Estimates, from a fitted model

# ML-estimated band gap energy [electron volts]; ML-estimated formation enthalpy [eV per atom]; ML-estimated incompressibility [GPa]
K5Bi3Sb4S13 is 1.47, -0.70, 26.1
Cd4Sb1.8Bi0.2I3 is 1.79, -0.42, 25.1
AlH8KN4 is 4.52, -0.50, 24.7
copper(II) tantalate is 2.59, -2.6, 197
Bi2MgS9Ta2 is 1.32, -0.9, 46.9
K(SbSe2)2 is 1.35, -0.52, 20.0
Ga2SnTe3 is 0.68, -0.43, 29.2
H2I3NaO9 is 4.18, -0.70, 30.1
Cu2Zn0.6Cd0.4SnS4 is 1.41, -0.56, 69
Sb3Te4 is 0.26, -0.12, 36.1
Nd2In6GeS14 is 2.07, -1.1, 56
Cl3GdH6N2 is 5.24, -1.1, 26.1
Cs0.4Ag0.6RhO2 is 1.41, -0.9, 118
TlCdAuS2 is 1.98, -0.40, 36.2
AlAsS4 is 2.74, -0.58, 18.8
Sb4Cl3BrO4 is 3.10, -1.3, 27.1
HoNi0.736SbPt0.184 is 0.11, -1.0, 102
FGeN is 4.24, -1.2, 65
Na2SiIn2Se6 is 2.64, -0.9, 23.0
Cs1.9K0.1In3CuSe6 is 1.65, -0.9, 24.9
Cs3Bi0.6Sb1.4Br9 is 2.41, -1.3, 13.6
Se0.8Te0.2 is 1.44, -0.01, 17.2
BiGaO6W is 3.25, -1.9, 127
CuSbPbS2.29Se0.71 is 1.12, -0.38, 36.3
Ta11Co4.25Ni0.75O30 is 3.01, -2.7, 215
Ga3Te2F6 is 2.93, -2.2, 35.7
Sn0.93In0.07S is 1.08, -0.50, 33.1
Al1.7Ga0.3Te3 is 1.62, -0.65, 29.2
InNaO12V4 is 2.56, -2.3, 52
ClSSm (space group P4/nmm) is 2.77, -2.5, 67
AsSe0.02S0.98I is 1.99, -0.19, 15.2
BrCoH5O5Se is 3.39, -0.9, 28.4